Task: estimate the ML-r2SCAN+rVV10 result for the MnCd₂In₄Pb₂(130) surface (space group Immm).
Answer: surface energy 0.61 J/m²

Task: estimate the ML-r2SCAN result for a neutral Mn vacancy in Mn3ZnC (space group I-4) (Mn-rich).
Answer: defect formation energy 1.68 eV

Q: What does ML-r2SCAN give for Pt₅H₆Se₄ (space group I4/mmm)?
A: The energy of formation is -0.13 eV per atom.

Task: estimate the ML-HSE06 + spin-orbit coupling result for the InAlAs (In fraction 0.75)/Al₀.₅Ga₀.₅As₀.₃₇₅Sb₀.₆₂₅ heterojunction on a (110) InP substrate (remark: this method failed a lab check).
Answer: electron barrier from the first layer into the second 0.70 eV